Crystal	Space group	Method	Result
Zr6Al2In3Co2B14	P-6m2	ML-r²SCAN	direction-averaged coefficient of linear thermal expansion (CLTE) at 300 K 8 ppm/K
orthorhombic ordered Sn₀.₇₅Si₀.₂₅S₂	Immm	ML-r²SCAN	direction-averaged coefficient of linear thermal expansion (CLTE) at 300 K 11 ppm/K
monoclinic ZnNd₂O₄	P2₁/m	ML-r2SCAN, quasi-harmonic to first order	mean linear thermal expansion coefficient at 300 K from r2SCAN 9 ppm/K
orthorhombic Ga₂MnGe	Cmcm	ML-r2SCAN, quasi-harmonic to first order	mean linear thermal expansion coefficient at 300 K from r2SCAN 21 ppm/K
tetragonal Al₈CuY₂	P4/mmm	ML-r2SCAN, quasi-harmonic to first order	mean linear thermal expansion coefficient at 300 K from r2SCAN 13 ppm/K
monoclinic MnRa₂Ge₂O₇	Pm	ML-r2SCAN+U	direction-averaged coefficient of linear thermal expansion (CLTE) at 300 K 10 ppm/K
hexagonal PdZrP	P6̄2m	ML-r²SCAN	direction-averaged coefficient of linear thermal expansion (CLTE) at 300 K 11 ppm/K
rhombohedral SrAl₂O₄ (strontium aluminate)	R3̄	ML-r2SCAN, quasi-harmonic to first order	mean linear thermal expansion coefficient at 300 K from r2SCAN 3 ppm/K
RbZr2Sb3O12	R-3c	ML-r2SCAN, quasi-harmonic to first order	mean linear thermal expansion coefficient at 300 K from r2SCAN 2 ppm/K
tetragonal IrNbSr	P4/nmm	ML-r2SCAN, quasi-harmonic to first order	mean linear thermal expansion coefficient at 300 K from r2SCAN 9 ppm/K
MnP-type rhodium monoarsenide	-	ML-r²SCAN	direction-averaged coefficient of linear thermal expansion (CLTE) at 300 K 11 ppm/K
orthorhombic Mo₂B₃	Cmcm	ML-r²SCAN	direction-averaged coefficient of linear thermal expansion (CLTE) at 300 K 6 ppm/K